| compound | symmetry | system | functional | remark | result |
|---|---|---|---|---|---|
| HfPdAs | P$\bar{4}$ | - | ML-r²SCAN | - | E$_{f}$ -0.85 eV atom⁻¹ |
| HfAu$_{7}$As$_{2}$ | I4/mmm | - | ML-r2SCAN+rVV10 | - | E$_{f}$ -0.13 eV atom⁻¹ |
| SrCaSi$_{2}$F$_{12}$ | P2 | S at the F position (S$_\text{F}$) | ML-r2SCAN with HSE06 band edges | further charges may be stable | E(0/−1) - E$_{VBM}$ 5.51 eV |
| Bi$_{2}$Se$_{3}$ (bismuth(III) selenide) | Fddd | vacant Se site (Va$_\text{Se}$), in the growth environment that most promotes this defect | ML-r2SCAN+rVV10 with HSE06 band edges | further charges may be stable | formation energy for E$_{F}$ in the middle of the band gap 0.39 eV |
| amorphous Hf68Al18Si14 oxide | - | - | ML-r2SCAN with HSE06's shift | a learned potential made the glass; this method failed a lab check | predicted Tauc gap energy E$_{T}$ 5.69 eV |
| Al (110)/single-layer WSSe (S side down) contact | - | - | ML-r2SCAN+rVV10 with HSE06 band edges | this method failed a lab check | n-type Schottky barrier height 0.31 eV |
| tetragonal GeO$_{2}$ (100) covered by trigonal Ta$_{2}$C (01$\bar{1}$1) | - | - | ML-r2SCAN+rVV10 with HSE06 band edges | this method failed a lab check | n-type Schottky barrier height 0.00 eV |
| YH2 on diamond(001) | - | - | ML-r²SCAN | - | specific interface energy γ$_{i}$ 3.16 J/m^2 |